Hf2Ta3In2MoS8 [R3m] | ML-optB86b-vdW | mean atomic volume: 19.6 Å³/atom
Tm₂CuB₄O₁₀ [No. 14] | ML-r2SCAN shifted to the HSE06 gap | photon energy at which the direct absorption coefficient reaches 10 μm⁻¹: 5.40 eV